# ML estimates (not calculations)

Calculations on PdSb18O9 (Cccm) with ML-r²SCAN+rVV10 yield a compression modulus of 34.0 GPa.
With ML-r²SCAN and r²SCAN+rVV10, we obtain for PbZnON2H4Cl2 (P-1) a static k value of 7.8.
Calculations on the (11-2) face of Ba2Mg2Ag (C2/c) with ML-r2SCAN yield a specific surface energy of 0.47 J/m^2.
Calculations on ScTi5N6 (C2/m) with ML-r2SCAN yield a ρ(300 K) of 21.2 micro-ohm cm.